{"formula": "CuAu(101)/KTaO3(110) (cubic perovskite structure) stack", "xc": "ML-r²SCAN+rVV10", "remark": "this method failed a lab check", "work of separation [J/m²]": 0.71}
{"formula": "TiN(001)/VN(110) (rock salt structure) stack", "xc": "ML-r²SCAN+rVV10", "remark": "this method failed a lab check", "work of separation [J/m²]": 2.51}
{"formula": "Ti(0001) on O-ended PtCoO2(01−11) (delafossite structure)", "xc": "ML-r²SCAN+rVV10", "remark": "this method failed a lab check", "work of separation [J/m²]": 5.34}
{"formula": "Re(0001)/B-terminated HfB2(0001) (aluminium diboride structure) stack", "xc": "ML-r²SCAN+rVV10", "remark": "this method failed a lab check", "work of separation [J/m²]": 5.61}